# Machine-learning estimates for real and hypothetical materials (not simulated directly)

[ML-r2SCAN meta-GGA] Sc4Sb3WN8(101) (space group Pmmn): work function = 3.94 eV
[ML-r2SCAN meta-GGA] Cu2Ga2Al (space group P-3m1), (11-20) surface: work function = 4.64 eV
[ML-r2SCAN meta-GGA] tantalum telluride (Ta4Te5) (space group I4/m), (001) face: work function = 4.10 eV
[ML-r2SCAN meta-GGA] Ni11Cu4 (space group P-1), (010) surface: work function = 4.67 eV